These calculated values have been blurred a little, so none is exact

## monoclinic HfO₂ in P2₁/c, Ba–Sc complex (BaHf–ScHf)
approximate HSE results
remark: the host may rearrange around Ba_Hf–Sc_Hf(-1)
(-1/-3) level relative to the valence band maximum: 2.4 eV